Estimates, from a fitted model

P4/nmm ScNbAsO has an ML-estimated Debye temperature of 402 K.

A: Ta2RhSi (P6_3/mmc) has an ML-estimated shear modulus of 95 gigapascals.

As for AsPNi, its ML-estimated fundamental band gap is 0.72 eV.

The ML-estimated T_m of Rb7Fe3Sn2Br24 takes the value 589 K.